Machine-learning estimates, not calculations

A nearest-neighbor pair of Sn replacing an Al atom and Sb replacing an Al atom in wurtzite AlN was studied in estimated HSE06, where its binding energy (positive if they attract) (Sb_Al(-1) + Sn_Al(-1) → Sb_Al–Sn_Al(-2)) equals 0.62 eV.